Estimated by a model fitted to DFT

When the Ge-on-Ga substitution and W at a site normally held by Ga on neighbouring sites in beta-Ga2O3 (space group C2/m) is calculated with ML-HSE06 (remark: shallow levels aren't counted), the energy of the +3/+2 transition above the valence band top is 2.07 eV.
We ran ML-hybrid DFT (HSE06) on silicon-site vanadium paired with potassium in an interstitial position in 4H-SiC (remark: shallow levels aren't counted) and found that its (1+/2+) level relative to the valence band maximum is 0.66 eV.